# Learned estimates of DFT results for possibly hypothetical materials (not first-principles results)

When HoRh(111) on Cu2ZnSiTe4(001) is calculated with ML-r2SCAN+rVV10 (remark: this method failed a lab check), the work of separation is 2.27 J/m².

We ran ML-r2SCAN+rVV10 on InN(10-10) on K2S3(100) (remark: this method failed a lab check) and found that its work of separation is 0.92 J/m².

When ScPO4(100) on As2Se3(010) is calculated with ML-r2SCAN+rVV10 (remark: this method failed a lab check), the work of separation is 0.37 J/m².

We ran ML-r2SCAN+rVV10 on ScGe(010) on Dy2O2Te(103) (remark: this method failed a lab check) and found that its work of separation is 1.24 J/m².

We ran ML-r2SCAN+rVV10 on Pnma BaBr2(100) on Pbcn W2C(010) (remark: this method failed a lab check) and found that its work of separation is 1.10 J/m².

We ran ML-r2SCAN+rVV10 on Pm-3m ScPt3(110) on R3m InGaZnO4(11-20) (remark: this method failed a lab check) and found that its work of separation is 2.16 J/m².

We ran ML-r2SCAN+rVV10 on Fm-3m NbN(100) on Pnnm FeP2(010) (remark: this method failed a lab check) and found that its work of separation is 1.81 J/m².

We ran ML-r2SCAN+rVV10 on In(101) on SrSe(100) (remark: this method failed a lab check) and found that its work of separation is 0.52 J/m².

When Fm-3m Rb2Se(111) on Fm-3m CaF2(111) is calculated with ML-r2SCAN+rVV10 (remark: this method failed a lab check), the work of separation is 0.18 J/m².

When Ta2GaC(0001) on LaMg3(100) is calculated with ML-r2SCAN+rVV10 (remark: this method failed a lab check), the work of separation is 2.87 J/m².

When SrO(100) on BaO2(110) is calculated with ML-r2SCAN+rVV10 (remark: this method failed a lab check), the work of separation is 0.58 J/m².

We ran ML-r2SCAN+rVV10 on Cu3TaTe4(100) on tetragonal BaTiO3(110) (remark: this method failed a lab check) and found that its work of separation is 0.68 J/m².

We ran ML-r2SCAN+rVV10 on CaIn2P2(10-10) on ZnAl2O4(110), coincidence cell 2 (remark: this method failed a lab check) and found that its work of separation is 0.95 J/m².

When LaS(100) on Ir2P(100) is calculated with ML-r2SCAN+rVV10 (remark: this method failed a lab check), the work of separation is 3.14 J/m².

When P6/mmm MgB2(10-10) on Ibam Ba2ZnBi2(010) is calculated with ML-r2SCAN+rVV10 (remark: this method failed a lab check), the work of separation is 1.35 J/m².

When CsCl(110) on Zr(0001) is calculated with ML-r2SCAN+rVV10 (remark: this method failed a lab check), the work of separation is 0.80 J/m².

We ran ML-r2SCAN+rVV10 on Ca4As2O(001) on Mg3Sb2(10-11) (remark: this method failed a lab check) and found that its work of separation is 0.93 J/m².

When TaP(001) on Mg2NF(001), coincidence cell 4 is calculated with ML-r2SCAN+rVV10 (remark: this method failed a lab check), the work of separation is 1.94 J/m².

When GdScO3(001) on Ba3P4(110) is calculated with ML-r2SCAN+rVV10 (remark: this method failed a lab check), the work of separation is 0.89 J/m².

When Nb3Sn(110) on SrZn2P2(0001) is calculated with ML-r2SCAN+rVV10 (remark: this method failed a lab check), the work of separation is 3.20 J/m².

We ran ML-r2SCAN+rVV10 on In6S7(001) on InSe(0001) (P6_3/mmc), coincidence cell 2 (remark: this method failed a lab check) and found that its work of separation is 0.22 J/m².

When Ca(110) on trigonal SiO2(01-11) is calculated with ML-r2SCAN+rVV10 (remark: this method failed a lab check), the work of separation is 2.74 J/m².

We ran ML-r2SCAN+rVV10 on Nb2AlC(10-10) on Sc2S3(001) (remark: this method failed a lab check) and found that its work of separation is 1.01 J/m².

When Fm-3m Al(100) on Cmcm CrB(010) is calculated with ML-r2SCAN+rVV10 (remark: this method failed a lab check), the work of separation is 4.58 J/m².

When hexagonal GaN(10-10) on hexagonal BN(0001), coincidence cell 2 is calculated with ML-r2SCAN+rVV10 (remark: this method failed a lab check), the work of separation is 0.39 J/m².

We ran ML-r2SCAN+rVV10 on NiMnSb(110) on TiN(100) (remark: this method failed a lab check) and found that its work of separation is 1.53 J/m².

When Pnma MoO3(100) on I-42d ZnGeP2(100) is calculated with ML-r2SCAN+rVV10 (remark: this method failed a lab check), the work of separation is 0.63 J/m².

We ran ML-r2SCAN+rVV10 on R-3m CuCrO2(01-12) on P42/mnm SnO2(100) (remark: this method failed a lab check) and found that its work of separation is 1.62 J/m².

We ran ML-r2SCAN+rVV10 on ZnSnSb2(100) on ZrTe5(010) (remark: this method failed a lab check) and found that its work of separation is 0.22 J/m².

We ran ML-r2SCAN+rVV10 on P21/c Pb2O3(10-1) on P-421m AgYTe2(001) (remark: this method failed a lab check) and found that its work of separation is 1.25 J/m².

When YPtSb(110) on CdZnTe2(100) [zincblende (110)] is calculated with ML-r2SCAN+rVV10 (remark: this method failed a lab check), the work of separation is 1.28 J/m².

When CaWO4(001) on KF(100), coincidence cell 2 is calculated with ML-r2SCAN+rVV10 (remark: this method failed a lab check), the work of separation is 0.43 J/m².